These calculated values have been blurred a little, so none is exact

alpha-Al2O3 (R-3c), single Hf atom replacing Al next to C at a site normally held by O / approximate HSE06 (remark: C_O–Hf_Al(-3) has rearranged away from the named sites; the host may rearrange around C_O–Hf_Al(-3)) / transition level above valence band (-1/-3): 7.74 eV
zinc-blende CdTe (F-43m), Br on Te's site next to a vacancy of Cd / approximate HSE06 / transition level for +1/-1 relative to the VBM: 0.58 eV
ferroelectric orthorhombic HfO2, complex of the Si-on-Hf substitution and Ti on the Hf sublattice at nearest-neighbour separation / approximate HSE06 (remark: the host may rearrange around Si_Hf–Ti_Hf(+2)) / ε(+2/+1) referenced to the valence band edge: 0.59 eV
wurtzite AlN, Ge on Al's site next to Hf on Al's site / approximate HSE06 / ε(+2/0) − E_V: 4.59 eV
Cu2O (Pn-3m), nearest-neighbour configuration of Zn at a site normally held by Cu and Zn occupying one Cu site / approximate HSE06 / ε(+1/0) − E_V: 0.74 eV
crystalline InGaZnO4, with Ga and Zn ordered in rows, complex of W in place of one In atom and an extra, interstitial H atom / approximate HSE06 (remark: W_In–H_i(+4) may not be converged) / ε(+4/+3) − E_V: 1.07 eV
diamond, N occupying one C site paired with As substituting for C at nearest-neighbour distance / approximate HSE06 / +1/0 level relative to the VBM: 2.17 eV
β-Ga2O3, S on the O sublattice in the first coordination shell of Li on the Ga sublattice / approximate HSE06 (remark: Li_Ga–S_O(+6) may not be converged; Li_Ga–S_O(+4) has rearranged away from the named sites) / +6/+4 level relative to the VBM: 0.58 eV
wurtzite BeO (P63mc), complex of substitutional F on the O sublattice and a missing Be atom / approximate HSE06 / ε(+2/+1) − E_V: 0.51 eV
HfZrO4 (Pc), titanium atom occupying a hafnium site, an ordered alloy / approximate HSE06 / E(0/-1) − E_VBM: 3.96 eV
2H-WSe2, substitutional nitrogen on the selenium sublattice paired with tantalum replacing a tungsten atom / approximate HSE06 / thermodynamic -1/-2 level above the valence band: 0.8 eV
bixbyite Sc2O3, F in place of one O atom next to Mg substituting for Sc / approximate HSE06 (remark: a level of F_O–Mg_Sc(-2) may be missing) / transition level for 0/-2 relative to the VBM: 5.6 eV